Surrogate-model predictions

Formula	Theory	Remark	Interfacial work of separation [J m-2]
Cmcm TiSi2(021) on I4/mcm Nb5Si3(110)	ML-predicted r2SCAN+rVV10	-	3.76
Fe (110) deposited on MgF$_2$ (110) (rutile type)	ML-predicted r2SCAN+rVV10	this method failed a lab check: a work of adhesion's change between two substrates	0.98
tetragonal Pt$_3$Ge (101) on top of hexagonal Pm (0001)	ML-predicted r2SCAN+rVV10	-	3.93
cubic HfC (100) on top of cubic ScPt (110)	ML-predicted r2SCAN+rVV10	-	2.06
monoclinic Ni$_5$Ge$_3$ (100) on top of cubic RbCaF$_3$ (110)	ML-predicted r2SCAN+rVV10	this method failed a lab check: work of separation	0.7
CuAu (101) deposited on ThO$_2$ (111) (fluorite type)	ML-predicted r2SCAN+rVV10	this method failed a lab check: a work of adhesion's change between two substrates	0.78
hexagonal Zn (0001) on top of hexagonal Ti$_2$GaN (0001)	ML-predicted r2SCAN+rVV10	-	3.36
tetragonal CaHCl (001) on top of orthorhombic Sb$_2$S$_3$ (100)	ML-predicted r2SCAN+rVV10	-	0.22
orthorhombic MoP$_2$ (010) on top of tetragonal TaO$_2$ (101)	ML-predicted r2SCAN+rVV10	-	2.09
hexagonal NbSe$_2$ (0001) on top of cubic TiRe (110)	ML-predicted r2SCAN+rVV10	-	2.73
Pm-3m TbMg(100) on P63/mmc Dy(10-10)	ML-predicted r2SCAN+rVV10	-	2.12
cubic ZnSe (110) on top of cubic CaF$_2$ (110)	ML-predicted r2SCAN+rVV10	-	0.69